ML estimates for possibly hypothetical materials (not first-principles results):

Formula	Method	Remark	Result
K0.5Na0.5TaO3/YSc0.25In0.75O3 on SrTiO3(001)	an ML model of a dielectric-dependent hybrid + SOC	this method failed a lab check	hole barrier from K0.5Na0.5TaO3 into YSc0.25In0.75O3 -0.30 eV
PbTixGe1−xO3 (x = 0.25)/NaSbO3 heterostructure on NaTa0.5Sb0.5O3(001)	an ML model of a dielectric-dependent hybrid + SOC	this method failed a lab check	hole barrier from PbTi0.25Ge0.75O3 into NaSbO3 1.90 eV
YxBi1−xScO3 (x = 0.5)/BaTiO3 heterostructure on BaTiO3(001)	an ML model of a dielectric-dependent hybrid + SOC	this method failed a lab check	hole barrier from Y0.5Bi0.5ScO3 into BaTiO3 0.69 eV
Ba0.5Ca0.5Hf0.25Sn0.75O3/SrZrO3 heterostructure on SrHf0.25Ti0.75O3(001)	an ML model of a dielectric-dependent hybrid + SOC	this method failed a lab check	hole barrier from Ba0.5Ca0.5Hf0.25Sn0.75O3 into SrZrO3 -0.25 eV
β-AlInxGa1−xO3 (x = 0.5)/β-AlGaO3 heterostructure on β-Sc2O3(010)	an ML model of a dielectric-dependent hybrid + SOC	this method failed a lab check	hole barrier from β-AlIn0.5Ga0.5O3 into β-AlGaO3 0.01 eV
SrxPb1−xSnO3 (x = 0.5)/LaScxLu1−xO3 (x = 0.5) heterostructure on SrHfO3(001)	an ML model of a dielectric-dependent hybrid + SOC	this method failed a lab check	hole barrier from Sr0.5Pb0.5SnO3 into LaSc0.5Lu0.5O3 0.11 eV
β-(AlxGa1−x)2O3 (x = 0.375)/β-Al0.5In0.25Ga1.25O3 heterostructure on β-AlGaO3(001)	an ML model of a dielectric-dependent hybrid + SOC	this method failed a lab check	hole barrier from β-Al0.75Ga1.25O3 into β-Al0.5In0.25Ga1.25O3 -0.18 eV
SrHf0.5Ti0.5O3/BaSn0.5Ge0.5O3 on KNbO3(001)	an ML model of a dielectric-dependent hybrid + SOC	this method failed a lab check	hole barrier from SrHf0.5Ti0.5O3 into BaSn0.5Ge0.5O3 -0.05 eV
BiInO3/SrxCa1−xHfO3 (x = 0.5) heterostructure on SrSnO3(001)	an ML model of a dielectric-dependent hybrid + SOC	this method failed a lab check	hole barrier from BiInO3 into Sr0.5Ca0.5HfO3 1.24 eV
SrZrO3/KTaxNb1−xO3 (x = 0.5) heterostructure on La0.5Bi0.5Al0.5Sc0.5O3(001)	an ML model of a dielectric-dependent hybrid + SOC	this method failed a lab check	hole barrier from SrZrO3 into KTa0.5Nb0.5O3 -0.19 eV
SrZrO3/PbSnO3 heterostructure on KTaO3(001)	an ML model of a dielectric-dependent hybrid + SOC	this method failed a lab check	hole barrier from SrZrO3 into PbSnO3 -0.95 eV
β-Al0.5In0.25Ga1.25O3/β-(AlxGa1−x)2O3 (x = 0.625) heterostructure on β-AlGaO3(010)	an ML model of a dielectric-dependent hybrid + SOC	this method failed a lab check	hole barrier from β-Al0.5In0.25Ga1.25O3 into β-Al1.25Ga0.75O3 0.23 eV